Approximate values from a learned model for known or invented materials (not simulated directly)

[ML-r2SCAN] Ca₂YIrO₆ (space group #14): spin polarisation of current = -100 %